Predictions of a model fitted to DFT for possibly hypothetical materials:

Hf3VTe6 [P-31m] / ML-r²SCAN / D(EF) with spin-orbit interaction: 0.366 per eV per atom
Y5Ce2O12 [C2/m] / ML-r²SCAN / transverse contraction ratio: 0.315
Sc3AgIn3Zn2 [P-62m] / ML-r²SCAN / electrical resistivity times electron MFP: 26.0 ×10⁻¹⁶ Ω m²
SrCu5As3 [Cmcm] / ML-r²SCAN / average speed of sound: 2.57 km/s
Al7Zn3CrO15 [P2_1/c] / ML-r2SCAN+U / specific isochoric heat capacity cv at T = 298 K: 0.650 J/(g K)
K2ReCl6 [Fm-3m] / ML-r2SCAN+rVV10 shifted to the HSE06 gap / direct optical absorption onset E_onset at 10 μm⁻¹: 3.60 eV
C16H11SbO2 [P-1] / ML-r2SCAN+rVV10 shifted to the HSE06 gap / zero-frequency electronic refractive index: 1.92
CoSbO4 [Cmmm] / ML-r2SCAN+U and HSE06 / ionic dielectric constant: 5.7
AgIn3Te4 [P-4m2] / ML-r2SCAN+rVV10 / highest long-wavelength LO phonon frequency ωLO: 182 cm-1
Cs2CaTe2 [P2_1/c] / ML-r²SCAN / average phonon frequency ⟨ω⟩: 83 cm-1
SrGa2Te2Se2 [Cccm], calculated at 300 K / ML-r2SCAN+rVV10 / κL,c: 1.25 W/(m·K)
SrHoAgSe2S [Cmcm] / ML-r²SCAN / normal-incidence reflectivity from ε∞: 0.191
Mg6ZnSb [Amm2] / ML-r²SCAN / CIELAB lightness L*: 90.3
TiH5C2PO3 [P21] / ML-r2SCAN+rVV10 shifted to the HSE06 gap / static electronic birefringence: 0.106
CsTb3NbN5 [Imm2] / ML-r²SCAN / second-order elastic constant C11: 236 GPa
HfZr4Ni4 [I4/m] / ML-r²SCAN / imaginary part of the dielectric function at 633 nm: 22.9
RuI3 [C2/m] / ML-r2SCAN+rVV10 / second-order elastic constant C12: 15 GPa
Ca3Ho4O9 [R32] / ML-r²SCAN / abs(dh): 0.19 pC/N
TiSn6Al6 [Immm] / ML-r²SCAN (remark: probably metallic, and in good metals electrons carry most of the heat) / lower limit of lattice thermal conductivity: 0.601 W/(m·K)
GdAuSi3 [I4mm] / ML-r²SCAN / second-order elastic constant C66: 41.0 GPa
La3Fe4Pd2Pt2Rh4 [I4/mmm] / ML-r²SCAN / interband ε2 at 2 eV: 25.1
MgNiOs2F12 [I4/mmm] / ML-r2SCAN shifted to the HSE06 gap / refractive index n in the crystallographic c direction at λ = 589 nm: 1.65
N24H20NiPr [I-42m] / ML-r2SCAN+rVV10 / second-order elastic constant C12: 19 GPa
Y12Cu9Ni4Ir2 [I41md] / ML-r²SCAN / largest principal plasma frequency: 2.90 eV